Estimates, from a fitted model

ML-estimated bandgap [electron volts]
Sr1.9Pb0.1FeSbO6 | 2.32
Ca0.9Ni0.1O2 | 2.09
KCaCO3Re | 2.71
O7As2Y2 | 4.88
Bi3GaSn2Se8 | 0.67
Al2Tm3H15 | 3.23
Mo0.9W0.1Se2 | 1.50
LiSnBP2 | 1.40